These calculated values have been blurred a little, so none is exact

Within approximate HSE06, a complex of carbon on the oxygen site and indium substituting for hafnium in monoclinic HfO2 (remark: the host may rearrange around C_O–In_Hf(+2)) is found to have a transition level for +3/+2 relative to the VBM of 3.26 eV. The V_O-V_Si complex in α-quartz SiO2 was studied in approximate HSE06, where its energy released by the reaction v_O(0) + v_Si(0) → v_O–v_Si(0) equals 5.44 eV. Substitutional Si on the Ga site next to one As atom in place of a host N atom in wurtzite GaN was studied in approximate HSE06, where its binding energy (positive if they attract) (Fermi level at mid-gap) equals 0.1 eV. Mg on Zn's site next to a vacancy of O in InGaZnO4 (P2/m) (an ordered alloy) was studied in approximate HSE06, where its binding energy with pair and constituents neutral equals -0.17 eV. Within approximate HSE06, C in place of one O atom in alpha-Al2O3 (remark: C_O(+4) may not be converged) is found to have a ε(+4/+3) measured down from the conduction band edge of 6.21 eV. The Mo_W-V_Se pair in 2H-WSe2 was studied in approximate HSE06, where its binding energy when E_F lies at the valence band's top equals -0.15 eV. The 1NN complex of a single Ga atom replacing Sn with a vacant O site in rutile SnO2 was studied in approximate HSE06, where its thermodynamic charge transition level (+2/+1) from the valence band equals -0.18 eV. A complex of a vacant oxygen site and a H_i interstitial in hexagonal La2O3 (P-3m1) was studied in approximate HSE06 (remark: the atom fills the vacancy), where its ε(+1/-2) referenced to the valence band edge equals 4.51 eV. The Al_Hf-W_Hf pair in HfZrO4 (Pc) (an ordered alloy) was studied in approximate HSE06 (remark: some electrons of Al_Hf–W_Hf(-4) may be the host's own; Al_Hf–W_Hf(-4) may not be converged; some electrons of W_Hf(-3) may be the host's own), where its binding energy of the complex formed via Al_Hf(-1) + W_Hf(-3) → Al_Hf–W_Hf(-4) equals 0.03 eV. Al_Zn bound to a nearest-neighbour Zn vacancy, q = -1 in ZnO (wurtzite) was studied in approximate HSE06, where its migration enthalpy (within the (0 0 1) plane) equals 1.67 eV. Within approximate r2SCAN, Pt on interstitial sites, q = 0 in 4H-SiC is found to have a hopping barrier for long-range diffusion (within the (0 0 1) plane) of 1.02 eV. Interstitial nitrogen diffusion in Ga2O3 (C2/m) (β-phase, charge +3) was studied in approximate HSE06, where its migration barrier (along [0 1 0]) equals 1.1 eV. P atom at an interstitial site [+5] in Y2O3 (bixbyite) was studied in approximate HSE06 (remark: r2SCAN's barrier changed by -0.50 eV from the smaller supercell to the larger, so it may not be converged in the cell's size), where its energy barrier for diffusion (excluding formation) (in all three dimensions) equals 2.97 eV. Within approximate r2SCAN, Mo atom at an interstitial site in the +2 charge state in CaF2 (fluorite-type) (remark: r2SCAN's barrier changed by -0.50 eV from the smaller supercell to the larger, so it may not be converged in the cell's size; The program warned of excitonic_instability at the lowest form or on the highest hop, so an electronic state may not be the lowest; At the highest saddle the closed shell isn't the lowest electronic state; If the spin changes on the way, to 2 unpaired electrons, the barrier in r2SCAN in the smaller cell could be as low as 3.77 eV; If the spin changes on the way, to 4 unpaired electrons, the barrier in r2SCAN could be as low as 2.74 eV; If the spin changes on the way, to 4 unpaired electrons, the barrier in HSE06 could be as low as 2.74 eV) is found to have a migration energy (in all three dimensions) of 4.25 eV. Interstitial ruthenium diffusion in Y3Al5O12 (Ia-3d) (garnet, charge +4, unpaired electrons: 2) was studied in approximate HSE06 (remark: In r2SCAN a form with the displaced host atom further from the guest, or the host further rearranged, lies up to 0.2 eV below the lowest compact form), where its activation energy for migration (in all three dimensions) equals 1.69 eV. Within approximate HSE06, substitutional C on the N site in the first coordination shell of the Hf_Al substitutional defect in wurtzite AlN (P63mc) is found to have a 0/-1 level below the conduction band minimum of -0.25 eV. Within approximate HSE06, As substituting for Ge paired with a vacant Ge site in rutile GeO2 (P42/mnm) (remark: the host may rearrange around As_Ge–v_Ge(0); As_Ge–v_Ge can rearrange into a lower defect; the host may rearrange around v_Ge(-1); v_Ge can rearrange into a lower defect) is found to have a binding energy for As_Ge(+1) + v_Ge(-1) → As_Ge–v_Ge(0) of 0.75 eV.